Machine-learning estimates, not calculations

When the Ag_Si-Re_Si complex in diamond cubic Si (space group Fd-3m) is calculated with ML-predicted HSE06, the binding energy (positive if they attract) (between neutral defects) is 2.39 eV.
When the first-neighbour pair formed by Sc occupying one W site and C occupying one Se site in 2H-WSe2 is calculated with ML-estimated HSE06, the binding energy (positive if they attract) (Fermi level at mid-gap) is 0.16 eV.